Machine-learning estimates, not calculations

A Re-on-W substitution complexed with a Ca-on-W substitution (Re$_{W}$–Ca$_{W}$) in tungstenite (WS$_2$) (No. 194) was studied in ML-predicted hybrid DFT (HSE06) (remark: shallow levels aren't counted), where its transition level ε(0/-1) measured from the VBM equals 0.21 eV.

An interstitial Li atom complexed with an interstitial H atom (Li$_{i}$–H$_{i}$) in monoclinic HfO$_2$ was studied in ML-hybrid DFT (HSE06) (remark: shallow levels aren't counted), where its transition level ε(+2/0) measured from the VBM equals 3.71 eV.

An interstitial O atom complexed with a Cl-on-N substitution (O$_{i}$–Cl$_{N}$) in AlN was studied in ML-estimated hybrid DFT (HSE06) (remark: shallow levels aren't counted), where its transition level ε(+2/0) measured from the VBM equals 1.79 eV.

Within ML-predicted hybrid DFT (HSE06), a vacant Ga site complexed with a Se-on-O substitution (Vac$_{Ga}$–Se$_{O}$) in monoclinic Ga$_2$O$_3$ (remark: shallow levels aren't counted) is found to have a transition level ε(+5/+4) measured from the VBM of 1.09 eV.

Within surrogate hybrid DFT (HSE06), a Lu-on-Al substitution complexed with a C-on-O substitution (Lu$_{Al}$–C$_{O}$) in theta-Al$_2$O$_3$ (remark: shallow levels aren't counted) is found to have a transition level ε(0/-1) measured from the VBM of 3.7 eV.

An interstitial Be atom complexed with a Re-on-Ge substitution (Be$_{i}$–Re$_{Ge}$) in zinc-blende Si$_{0.5}$Ge$_{0.5}$ (ordered arrangement of the alloy atoms) was studied in ML-estimated hybrid DFT (HSE06) (remark: shallow levels aren't counted), where its transition level ε(+1/0) measured from the VBM equals 0.8 eV.

An interstitial Cr atom complexed with a Cl-on-C substitution (Cr$_{i}$–Cl$_{C}$) in 3C-SiC was studied in ML-hybrid DFT (HSE06) (remark: shallow levels aren't counted), where its transition level ε(+3/+2) measured from the VBM equals 1.17 eV.

Be on Zr's site next to W on Hf's site in HfZrO4 (Pc) (an ordered alloy) was studied in surrogate hybrid DFT (HSE06) (remark: shallow levels aren't counted), where its transition level ε(+3/+2) measured from the VBM equals 0.58 eV.

Within estimated hybrid DFT (HSE06), a Ga-on-N substitution complexed with a C-on-B substitution (Ga$_{N}$–C$_{B}$) in hexagonal BN (remark: shallow levels aren't counted) is found to have a transition level ε(+2/+1) measured from the VBM of 0.63 eV.

A Nb-on-Si substitution complexed with a F-on-O substitution (Nb$_{Si}$–F$_{O}$) in α-quartz SiO$_2$ was studied in surrogate hybrid DFT (HSE06) (remark: shallow levels aren't counted), where its transition level ε(0/-1) measured from the VBM equals 5.86 eV.

Al on Si's site next to Sr on Si's site in beta-Si3N4 (P63/m) was studied in ML-hybrid DFT (HSE06) (remark: shallow levels aren't counted), where its transition level ε(-1/-2) measured from the VBM equals 2.17 eV.

Within ML-hybrid DFT (HSE06), a Fe-on-Ga substitution complexed with an As-on-Ga substitution (Fe$_{Ga}$–As$_{Ga}$) in GaN (remark: shallow levels aren't counted) is found to have a transition level ε(+2/+1) measured from the VBM of 1.78 eV.

A C-on-Zr substitution complexed with an Al-on-Zr substitution (C$_{Zr}$–Al$_{Zr}$) in monoclinic ZrO$_2$ was studied in ML-predicted hybrid DFT (HSE06) (remark: shallow levels aren't counted), where its transition level ε(+1/0) measured from the VBM equals 0.89 eV.

An interstitial N atom complexed with a Li-on-In substitution (N$_{i}$–Li$_{In}$) in cubic In$_2$O$_3$ was studied in surrogate hybrid DFT (HSE06) (remark: shallow levels aren't counted), where its transition level ε(+2/+1) measured from the VBM equals 0.38 eV.

A Ti-on-Zn substitution complexed with a F-on-Se substitution (Ti$_{Zn}$–F$_{Se}$) in ZnSe was studied in ML-predicted hybrid DFT (HSE06) (remark: shallow levels aren't counted), where its transition level ε(+3/+2) measured from the VBM equals 0.51 eV.